Estimates, from a fitted model

# ML-estimated formation enthalpy per atom [eV/atom]; ML-estimated melting point [K]; ML-estimated characteristic Debye temperature [K]; ML-estimated average atomic volume [Å³ per atom]
AlH₁₅.₅FeSe₃O₁₉.₇₅ | -1.16 550 360 10.0
CoTe | -0.20 1300 270 17.9
Na₆SiN₆O₁₄ | -1.05 580 310 13.3
Cs2NaNdBr6 | -2.17 1000 140 37
YbSn₁₃ | -0.17 610 180 27
Mn₀.₉₄Nb₀.₀₆Sb₂.₉₂ | -0.11 950 250 24
SnCl₄ | -1.07 290 130 32
tetragonal RuIn₂.₉₂Zn₀.₀₈ (space group #136) | -0.20 1200 270 22
Na₄SrV₂C₄O₁₄ | -2.16 1200 460 11.5
Pr₂Eu₃Br₁₅ | -2.11 910 160 30
LaAl₀.₃₄Ni₄.₆₆ | -0.30 1600 370 14.5
Zr2Mo | -0.10 1800 250 20
NbGa₂Cl₁₁ | -1.38 430 170 28
SbH3 (space group R-3) | 0.27 240 150 17.7
Ce₃P | -0.86 1400 190 27
CaSeO₃ | -2.12 1200 380 14.2
Ru₃RhN | 0.06 1600 390 12.3
Re₃N₇ | 0.21 1500 390 12.0
Rb2CsErCl6 (space group Fm-3m) | -2.46 1100 160 35
Hf₂Co | -0.35 1500 210 18.0
CoIr₂ | 0.02 2000 400 13.2
NbH₄Al(CrO₄)₂ | -2.13 1400 650 8.8
TlBr₃ | -0.58 430 100 34
CoCu₂ | 0.07 1300 370 11.6
Zn₀.₁Mn₂.₉N₁.₉₅ | -0.41 1600 510 10.6
Na3AsSe4 | -0.81 820 180 25
ZrAg₂ | -0.12 1500 270 18.5
NdSbO4 | -2.66 2000 420 13.5
ZnH6SO7 | -1.32 610 390 9.0
Ca0.98Cu0.02O | -3.24 2800 640 13.7
Li₁₂Ca₂CdMo₂N₁₀ | -0.73 1300 520 11.2
Ce3O4 | -3.70 2500 360 16.2